Machine-learning estimates.

Q: What does an ML model of a dielectric-dependent hybrid + SOC give for the β-Al₀.₇₅In₀.₅Ga₀.₇₅O₃/β-Ga₁.₂₅Al₀.₇₅O₃ heterojunction (substrate: β-Al₀.₇₅In₀.₅Ga₀.₇₅O₃(2̄01)) (remark: this method failed a lab check)?
A: The electron barrier from the first layer into the second is 0.2 eV.

Task: estimate the ML model of a dielectric-dependent hybrid + SOC result for the YAlO₃/KNbO₃ heterojunction (substrate: NdGaO₃(001)) (remark: this method failed a lab check).
Answer: electron barrier from the first layer into the second -3.9 eV

Task: estimate the ML model of a dielectric-dependent hybrid + SOC result for SrHf0.75Ti0.25O3/PbTiO3 on SrSn0.75Ti0.25O3(001) (remark: this method failed a lab check).
Answer: electron barrier from the first layer into the second -1.1 eV

Task: estimate the ML model of a dielectric-dependent hybrid + SOC result for the KSb₀.₂₅Ta₀.₇₅O₃/PbHfO₃ heterojunction (substrate: KNbO₃(001)) (remark: this method failed a lab check).
Answer: electron barrier from the first layer into the second 0.1 eV

Task: estimate the ML model of a dielectric-dependent hybrid + SOC result for β-Al0.75In0.25GaO3/β-Al0.5In0.25Ga1.25O3 on β-Al1.5In0.25Ga0.25O3(010) (remark: this method failed a lab check).
Answer: electron barrier from the first layer into the second -0.3 eV

Task: estimate the ML model of a dielectric-dependent hybrid + SOC result for the β-Al₁.₅In₀.₂₅Ga₀.₂₅O₃/β-Al₀.₂₅In₀.₅Ga₁.₂₅O₃ heterojunction (substrate: β-Al₀.₂₅In₀.₅Ga₁.₂₅O₃(010)) (remark: this method failed a lab check).
Answer: electron barrier from the first layer into the second -1.1 eV

Task: estimate the ML model of a dielectric-dependent hybrid + SOC result for SrTiO3/BiGaO3 on La0.5Y0.5AlO3(001) (remark: this method failed a lab check).
Answer: electron barrier from the first layer into the second 0.7 eV

Task: estimate the ML model of a dielectric-dependent hybrid + SOC result for the Sr₀.₅Ba₀.₅ZrO₃/BiIn₀.₇₅Sc₀.₂₅O₃ heterojunction (substrate: CaSnO₃(001)) (remark: this method failed a lab check).
Answer: electron barrier from the first layer into the second -0.5 eV

Q: What does an ML model of a dielectric-dependent hybrid + SOC give for the β-Al₀.₅In₀.₂₅Ga₁.₂₅O₃/β-Ga₀.₇₅Al₁.₂₅O₃ heterojunction (substrate: β-Al₀.₅In₀.₅GaO₃(001)) (remark: this method failed a lab check)?
A: The electron barrier from the first layer into the second is 0.8 eV.

Task: estimate the ML model of a dielectric-dependent hybrid + SOC result for β-Al1.5In0.5O3/β-Al0.75Ga1.25O3 on β-Al0.75In0.5Ga0.75O3(010) (remark: this method failed a lab check).
Answer: electron barrier from the first layer into the second -0.1 eV

Task: estimate the ML model of a dielectric-dependent hybrid + SOC result for the Ca₀.₅Pb₀.₅Zr₀.₅Sn₀.₅O₃/CaHfO₃ heterojunction (substrate: BaSn₀.₅Ge₀.₅O₃(001)) (remark: this method failed a lab check).
Answer: electron barrier from the first layer into the second 1.0 eV

Task: estimate the ML model of a dielectric-dependent hybrid + SOC result for β-Al1.5In0.25Ga0.25O3/β-AlIn0.5Ga0.5O3 on β-Ga2O3(−201) (remark: this method failed a lab check).
Answer: electron barrier from the first layer into the second -0.7 eV

Task: estimate the ML model of a dielectric-dependent hybrid + SOC result for the NaSbO₃/KTaO₃ heterojunction (substrate: LaScO₃(001)) (remark: this method failed a lab check).
Answer: electron barrier from the first layer into the second 1.4 eV

Q: What does an ML model of a dielectric-dependent hybrid + SOC give for SrHf0.5Sn0.5O3/KTaO3 on Sr0.5Pb0.5ZrO3(001) (remark: this method failed a lab check)?
A: The electron barrier from the first layer into the second is -2.5 eV.

Q: What does an ML model of a dielectric-dependent hybrid + SOC give for the Pb₀.₅Ba₀.₅TiO₃/BiScO₃ heterojunction (substrate: PbTiO₃(001)) (remark: this method failed a lab check)?
A: The electron barrier from the first layer into the second is 1.1 eV.

Task: estimate the ML model of a dielectric-dependent hybrid + SOC result for the Ca₀.₅Ba₀.₅HfO₃/Ag₀.₅K₀.₅TaO₃ heterojunction (substrate: YScO₃(001)) (remark: this method failed a lab check).
Answer: electron barrier from the first layer into the second -1.9 eV